Output of a DFT surrogate for possibly hypothetical materials

Li5V3O6F2 (space group Pmma), at T = 300 K
functional: ML-r²SCAN+U
lattice thermal conductivity κl in the absence of isotopic disorder: 7.3 W/m-K

SrLa2HfO6 (space group R3), at T = 300 K
functional: ML-r2SCAN
lattice thermal conductivity κl in the absence of isotopic disorder: 4.5 W/m-K

SnOF (space group P63/mcm), at T = 300 K
functional: ML-r²SCAN+U
lattice thermal conductivity κl in the absence of isotopic disorder: 5.4 W/m-K

Cs3PdH7 (space group P4/mbm), at 300 K
functional: ML-r2SCAN
lattice thermal conductivity κl in the absence of isotopic disorder: 0.94 W/m-K

Cs2RbPtO2 (space group Pnnm), at 300 K
functional: ML-r2SCAN
lattice thermal conductivity κl in the absence of isotopic disorder: 0.77 W/m-K

Hg2GaCr3Se8 (space group R-3m), at T = 300 K
functional: ML-r2SCAN
lattice thermal conductivity κl in the absence of isotopic disorder: 2.72 W/m-K

Sr4OBr6 (space group P63mc), at T = 300 K
functional: ML-r²SCAN+rVV10
lattice thermal conductivity κl in the absence of isotopic disorder: 0.77 W/m-K

BaAs2PdS5 (space group P1), at 300 K
functional: ML-r2SCAN
lattice thermal conductivity κl in the absence of isotopic disorder: 0.98 W/m-K

olivine-type Mg2GeS4, at T = 300 K
functional: ML-r2SCAN
lattice thermal conductivity κl in the absence of isotopic disorder: 4.3 W/m-K

KZnAsO4 (space group R-3), at T = 300 K
functional: ML-r²SCAN+U
lattice thermal conductivity κl in the absence of isotopic disorder: 1.36 W/m-K

MgInGaS4 (space group Imma), at 300 K
functional: ML-r²SCAN+rVV10
lattice thermal conductivity κl in the absence of isotopic disorder: 6.8 W/m-K

K2H7P3O9 (space group P-1)
functional: ML-r2SCAN
average LTC at room temperature excluding isotope scattering, from r2SCAN Boltzmann transport calculations: 0.81 W/m-K

Cs2KNa3Ru3F18 (space group C2/m), at T = 300 K
functional: ML-r2SCAN
lattice thermal conductivity κl in the absence of isotopic disorder: 0.76 W/m-K

HgCo4S5 (space group I-4), temperature: 300
functional: ML-r2SCAN
average LTC at room temperature excluding isotope scattering, from r2SCAN Boltzmann transport calculations: 4.5 W/m-K

Co3Y2F12 (space group P4/mbm), at T = 300 K
functional: ML-r2SCAN
lattice thermal conductivity κl in the absence of isotopic disorder: 2.24 W/m-K

ZnInAgGe4S9 (space group P-1), at T = 300 K
functional: ML-r²SCAN+rVV10
lattice thermal conductivity κl in the absence of isotopic disorder: 1.03 W/m-K

BaCaSe2 (space group R3m), at T = 300 K
functional: ML-r²SCAN+rVV10
lattice thermal conductivity κl in the absence of isotopic disorder: 3.8 W/m-K

Sr4GeN4 (space group P-1)
functional: ML-r2SCAN
average LTC at room temperature excluding isotope scattering, from r2SCAN Boltzmann transport calculations: 2.48 W/m-K

NaCl-type cerium monocarbide
functional: ML-r2SCAN
average LTC at room temperature excluding isotope scattering, from r2SCAN Boltzmann transport calculations: 10.6 W/m-K

Cu3Mo2O9 (space group P-1), at 300 K
functional: ML-r2SCAN
lattice thermal conductivity κl in the absence of isotopic disorder: 1.18 W/m-K

RbSr2LuBe3S7 (space group P1), temperature: 300
functional: ML-r²SCAN+rVV10
average LTC at room temperature excluding isotope scattering, from r2SCAN Boltzmann transport calculations: 1.64 W/m-K

LiSr2Nb3O10 (space group P-1)
functional: ML-r2SCAN
average LTC at room temperature excluding isotope scattering, from r2SCAN Boltzmann transport calculations: 2.59 W/m-K

Sr5Sb4 (space group Cmce)
functional: ML-r2SCAN
average LTC at room temperature excluding isotope scattering, from r2SCAN Boltzmann transport calculations: 1.13 W/m-K

YTlZn3W3O14 (space group P21), at 300 K
functional: ML-r2SCAN
lattice thermal conductivity κl in the absence of isotopic disorder: 1.09 W/m-K